Estimates, from a fitted model

Columns: ML-estimated forbidden gap [electron volts]; ML-estimated Debye temperature θ_D [K]; ML-estimated formation energy [eV/at.]
Nd4 O4 S3 = 2.6 323 -3.1
Ca2 Cd1 O6 W1 = 3.5 415 -2.6
K$_{0.3}$Na$_{0.7}$CaP$_{3}$O$_{9}$ = 7.6 451 -2.7
Fe2O2.8F0.2 = 2.2 562 -1.7
Cu2Sn0.1Ge0.9Te3 = 0.46 214 -0.15
Ga2S2.7Te0.3 = 2.9 278 -0.9
Bi6 Cd9 Hg2 Mo3 S29 = 1.7 195 -0.51
Ni3 Rb2 Te4 = 0.61 144 -0.54
Cu2ZnSn0.08Ge0.92S4 = 2.1 344 -0.58
Sr$_{1.5}$Eu$_{1.5}$P$_{2}$S$_{8}$ = 2.5 255 -1.5
Ba1 Ca1 H6 O7 Si1 = 6.2 408 -2.1
Cs1.2Rb0.8NaBiI6 = 1.9 108 -1.1
Cl5 I1 Rb2 Sn1 = 2.9 139 -1.6
Rb$_{2}$GeSe$_{1.94}$O$_{1.06}$ = 2.6 167 -1.4
Al2 S4 Sr1 [I4/mcm, no. 140] = 4.9 340 -1.7
Ge$_{0.94}$Ca$_{0.06}$Se = 1.2 222 -0.35
Gd3 O7 V1 = 2.8 402 -3.5
GaCuZr$_{0.5}$S$_{1.5}$ = 1.1 304 -0.8
Co2 O7 S2 = 4.2 471 -1.5
Cd0.21Zn0.79GaAsS = 2.0 314 -0.66
H3 O9 Pr2 Y3 = 4.9 404 -3.1
K2 Mo1 O10 Te2 = 2.9 331 -1.6
Gd1 Rb1 S1 Te1 = 2.8 203 -1.8
WSe1.53Te0.47 = 1.4 212 -0.50
Se6 Tl1 V1 = 1.0 155 -0.39
Ge$_{0.04}$SePb$_{0.96}$ = 0.23 167 -0.49
Ag1 Ba1 Ho1 Se3 = 2.1 210 -1.7
Sr$_{0.9}$Mg$_{5.1}$Sn$_{7}$O$_{20}$ = 4.4 562 -2.4
CsZn1.12W0.88O6 = 3.6 243 -1.6
Cd4Bi2I3 = 1.5 118 -0.36
Ba0.44KCd3.56In5S12 = 2.3 220 -0.9
Mo1 O12 Sr3 Ti3 = 3.1 458 -3.2